Estimates, from a fitted model

Table. ML-estimated energy gap [electron volts].
TlCd0.01Hg2.99As2Cl3: 1.9
Cs2Cd3Ge2S8: 3.1
Sc3Ni3Sb4 (scandium nickel antimonide): 0.13
Zr6Gd6SnSe6O17: 2.4
Ba0.9Sr0.1H2 (barium strontium hydride): 3.5
NaAu(BrO3)4: 2.8
BaMn1.98Cd0.02As2 (barium manganese cadmium arsenide): 0.8
RbSrCl2Br: 6.8
Si0.6Zn0.4: 0.9
Cu1.692Ag0.108Se (copper silver selenide): 1.2
CuIn0.55Al0.45S2: 2.2
Pb0.92SeSr0.08: 0.36
HoNb0.95N0.05O4: 4.7
Sb0.31Bi0.69SeI: 1.4
LiNb2PSe10: 1.2
Na4PtRuO6 (sodium platinum ruthenium oxide): 0.80
Dy3Ga0.3In0.7FeS7: 1.3
copper strontium tin selenide (SrCu2SnSe4) [Ama2, no. 40]: 1.6
MnIn2B2Se7: 2.0
LiH3(TeO3)2: 4.2
Rb2PtBr6O18: 2.7
CoCu2Br2O2 [I4/mmm, no. 139]: 2.0
Sr6TaRh4Br3O22: 1.6
BaCaZnSb2 (barium calcium zinc antimonide): 0.56
Be2IrO4 (beryllium iridium oxide): 1.3
Ga0.72Sb1.28Te0.15: 0.67
B5Li3O10Zn: 4.7
EuAg2GeSe4: 1.8
Cs3Ni3H2Cl11: 3.4
Ge0.75Si0.25O2: 5.7
RbGe3P3: 1.8
Ca2CdGe2O7: 4.6